Estimated by a model fitted to DFT

* wurtzite GaN (P63mc), Br_N-Ti_Ga pair: ML-predicted HSE06 equilibrium binding energy at mid-gap -0.81 eV
* crystalline InGaZnO4, with Ga and Zn ordered in rows, As_Zn-Zn_i pair: surrogate HSE06 (remark: shallow levels aren't counted) transition level above valence band (+1/0) 2.93 eV
* α-quartz SiO2, nearest-neighbour pair of the C_Si substitutional defect and substitutional Br on the O site: ML-estimated HSE06 (remark: shallow levels aren't counted) ε(+2/+1) referenced to the valence band edge 0.03 eV
* tetragonal SrTiO3, complex of a single W atom replacing Ti and the O vacancy at nearest-neighbour separation: surrogate HSE06 binding energy associated with W_Ti(0) + v_O(+2) → W_Ti–v_O(+2) 0.11 eV